Machine-learning estimates, not calculations

surrogate r2SCAN+rVV10 run on hafnium disilicide (010) [Cmcm]/barium titanate (100) [Amm2] (remark: this method failed a lab check: work of separation) finished: work of separation = 2.34 J/m^2
surrogate r2SCAN+rVV10 run on Ti5Al2C3(0001) [R-3m]/lanthanum aluminate (0001) [R-3c] (remark: this method failed a lab check: work of separation) finished: work of separation = 2 J/m^2
surrogate r2SCAN+rVV10 run on yttrium tantalate (−111) with an aluminum(001) overlayer (remark: this method failed a lab check: a work of adhesion's change between two substrates) finished: work of separation = 0.82 J/m^2
surrogate r2SCAN+rVV10 run on Pd3Sn(100) [Pm-3m]/dihafnium silicide (211) [I4/mcm] finished: work of separation = 4.33 J/m^2
surrogate r2SCAN+rVV10 run on potassium lutetium sulfide (0001) [R-3m]/indium phosphate (010) [Cmcm] finished: work of separation = 0.57 J/m^2
surrogate r2SCAN+rVV10 run on tungsten(110) [Pm-3n]/lanthanum indate (001) [Pnma] (remark: this method failed a lab check: work of separation) finished: work of separation = 2.76 J/m^2
surrogate r2SCAN+rVV10 run on P63/mcm Zr5Si3(0001) on R-3m TlBiTe2(01-12) (remark: this method failed a lab check: work of separation) finished: work of separation = 2.24 J/m^2
surrogate r2SCAN+rVV10 run on Pd3Te2(010) [Cmcm]/lanthanum aluminate (110) [Pm-3m] (remark: this method failed a lab check: work of separation) finished: work of separation = 0.82 J/m^2
surrogate r2SCAN+rVV10 run on P21/m TaS3(10-1) on Pm-3m LaSn3(100) finished: work of separation = 1.13 J/m^2
surrogate r2SCAN+rVV10 run on zinc gallate (100) [Fd-3m]/tin monoxide (001) [P4/nmm] finished: work of separation = 0.83 J/m^2
surrogate r2SCAN+rVV10 run on LaGa2(10-11) [P6/mmm]/lanthanum dihydride (111) [Fm-3m] finished: work of separation = 1.38 J/m^2
surrogate r2SCAN+rVV10 run on iridium(111) [Fm-3m]/zinc oxide (10-10) [P6_3mc] (remark: this method failed a lab check: work of separation) finished: work of separation = 1.86 J/m^2